Learned estimates of DFT results for known or invented materials:

We ran ML-r2SCAN+rVV10 on SrBi2O4(100) on NiPS3(001) (remark: this method failed a lab check) and found that its ideal work of separation (W_sep) is 0.2 J/m^2.

When Si(110) on Ca2SnO4(010) is calculated with ML-r2SCAN+rVV10 (remark: this method failed a lab check), the ideal work of separation (W_sep) is 2.6 J/m^2.

We ran ML-r2SCAN+rVV10 on P4/nmm PbBrF(001) on R3m BaTiO3(11-20), fit 2 (remark: this method failed a lab check) and found that its ideal work of separation (W_sep) is 0.5 J/m^2.

We ran ML-r2SCAN+rVV10 on I-42d CuAlS2(110) on P-4m2 InGaP2(112) [zincblende (110)] (remark: this method failed a lab check) and found that its ideal work of separation (W_sep) is 1.2 J/m^2.

We ran ML-r2SCAN+rVV10 on NaI(100) on Zr3GeO8(001) (remark: this method failed a lab check) and found that its ideal work of separation (W_sep) is 0.5 J/m^2.

When MgF2(101) on BaTe3(100) is calculated with ML-r2SCAN+rVV10 (remark: this method failed a lab check), the ideal work of separation (W_sep) is 0.4 J/m^2.

When Na2O(110) on RbPrSe2(10-11) is calculated with ML-r2SCAN+rVV10 (remark: this method failed a lab check), the ideal work of separation (W_sep) is 0.5 J/m^2.

We ran ML-r2SCAN+rVV10 on NdBO3(011) on NdZn(110), fit 3 (remark: this method failed a lab check) and found that its ideal work of separation (W_sep) is 1.4 J/m^2.

We ran ML-r2SCAN+rVV10 on Pm-3m YZn(110) on I4/mmm TiAl3(101) (remark: this method failed a lab check) and found that its ideal work of separation (W_sep) is 2.8 J/m^2.

When Hf2Si(101) on ScPO4(110) is calculated with ML-r2SCAN+rVV10 (remark: this method failed a lab check), the ideal work of separation (W_sep) is 1.3 J/m^2.

When Fm-3m Cu(100) on P63/mmc WSe2(0001) is calculated with ML-r2SCAN+rVV10 (remark: this method failed a lab check), the ideal work of separation (W_sep) is 0.9 J/m^2.

When CaCN2(11-20) on Bi2O2Se(103) is calculated with ML-r2SCAN+rVV10 (remark: this method failed a lab check), the ideal work of separation (W_sep) is 0.8 J/m^2.